Estimated by a model fitted to DFT

* I4/m Ga2Te5 (101) deposited on I-42d CuAlSe2 (110): estimated r2SCAN+rVV10 ideal work of separation 0.8 J m-2
* P2/c InTaO4 (110) deposited on R-3c NaNO3 (10-14): estimated r2SCAN+rVV10 ideal work of separation 0.8 J m-2
* Fm-3m Rh (110) deposited on I4/mcm Hf2Si (211): estimated r2SCAN+rVV10 ideal work of separation 5.4 J m-2
* P-31m Ta2N (10-10) deposited on Fm-3m YH2 (110): estimated r2SCAN+rVV10 ideal work of separation 2.6 J m-2